Task: estimate the ML-r2SCAN+rVV10 with HSE06 band edges result for a niobium atom occupying a tungsten lattice site (Nb_W) in tungsten disulfide (space group P63/mmc) (in the growth that favours it most) (remark: further charges may be stable).
Answer: formation energy in the -1 charge state with the Fermi level at the valence band maximum 0.3 eV

Q: What does ML-r2SCAN with HSE06 band edges give for N on O's site in P2Te2O9 (space group Cc) (in the growth that favours it most) (remark: further charges may be stable)?
A: The formation energy in the -1 charge state with the Fermi level at the valence band maximum is 5.2 eV.

Task: estimate the ML-r2SCAN with HSE06 band edges result for a carbon atom occupying an arsenic lattice site (C_As) in cadmium silicon arsenide (space group I-42d) (in the growth that favours it most) (remark: further charges may be stable).
Answer: formation energy in the -1 charge state with the Fermi level at the valence band maximum 2.8 eV

Q: What does ML-r2SCAN with HSE06 band edges give for C on Sb's site in Na3SbO3 (space group I-43m) (in the growth that favours it most) (remark: further charges may be stable)?
A: The formation energy in the -1 charge state with the Fermi level at the valence band maximum is 5.9 eV.

Task: estimate the ML-r2SCAN with HSE06 band edges result for Cu on Al's site in CuAlSe2 (space group P-4m2) (in the growth that favours it most) (remark: further charges may be stable).
Answer: formation energy in the -1 charge state with the Fermi level at the valence band maximum 0.9 eV

Task: estimate the ML-r2SCAN with HSE06 band edges result for N on O's site in AlPO4 (space group P3121) (in the growth that favours it most) (remark: further charges may be stable).
Answer: formation energy in the -1 charge state with the Fermi level at the valence band maximum 6.3 eV

Task: estimate the ML-r2SCAN with HSE06 band edges result for an iron atom occupying a boron lattice site (Fe_B) in AlAs9B7LuSi8 (space group F-43m) (in the growth that favours it most) (remark: further charges may be stable).
Answer: formation energy in the -1 charge state with the Fermi level at the valence band maximum 3.1 eV

Task: estimate the ML-r2SCAN with HSE06 band edges result for an aluminum atom occupying a silicon lattice site (Al_Si) in BaO9Si4 (space group P321) (in the growth that favours it most) (remark: further charges may be stable).
Answer: formation energy in the -1 charge state with the Fermi level at the valence band maximum 2.9 eV

Q: What does ML-r2SCAN with HSE06 band edges give for a hydrogen interstitial (H_i) in Al10B12Ba8O41 (space group P-1) (in the growth that favours it most) (remark: further charges may be stable)?
A: The formation energy in the -1 charge state with the Fermi level at the valence band maximum is 5.8 eV.

Task: estimate the ML-r2SCAN with HSE06 band edges result for a ruthenium atom occupying a molybdenum lattice site (Ru_Mo) in majindeite (Mg2Mo3O8) (in the growth that favours it most) (remark: further charges may be stable).
Answer: formation energy in the -1 charge state with the Fermi level at the valence band maximum 3.2 eV

Task: estimate the ML-r2SCAN+rVV10 with HSE06 band edges result for a lithium atom occupying a mercury lattice site (Li_Hg) in Cd2HgSeTe2 (space group Cmc21) (in the growth that favours it most) (remark: further charges may be stable).
Answer: formation energy in the -1 charge state with the Fermi level at the valence band maximum 0.8 eV

Q: What does ML-r2SCAN with HSE06 band edges give for an aluminum atom occupying a titanium lattice site (Al_Ti) in titanium dioxide (space group Pbca) (in the growth that favours it most) (remark: further charges may be stable)?
A: The formation energy in the -1 charge state with the Fermi level at the valence band maximum is 2.6 eV.

Q: What does ML-r2SCAN with HSE06 band edges give for a fluorine atom occupying an oxygen lattice site (F_O) in magnesium hafnate (space group Cmcm) (in the growth that favours it most) (remark: further charges may be stable)?
A: The formation energy in the -1 charge state with the Fermi level at the valence band maximum is 6.8 eV.

Q: What does ML-r2SCAN with HSE06 band edges give for a silicon atom occupying a boron lattice site (Si_B) in yttrium borate (space group P21/m) (in the growth that favours it most) (remark: further charges may be stable)?
A: The formation energy in the -1 charge state with the Fermi level at the valence band maximum is 6.4 eV.

Task: estimate the ML-r2SCAN with HSE06 band edges result for a silicon atom occupying a titanium lattice site (Si_Ti) in O18Sn5Ti4 (space group P321) (in the growth that favours it most) (remark: further charges may be stable).
Answer: formation energy in the -1 charge state with the Fermi level at the valence band maximum 4.9 eV

Q: What does ML-r2SCAN with HSE06 band edges give for a hydrogen interstitial (H_i) in ErFMoO4 (space group P21/c) (in the growth that favours it most) (remark: further charges may be stable)?
A: The formation energy in the -1 charge state with the Fermi level at the valence band maximum is 6.3 eV.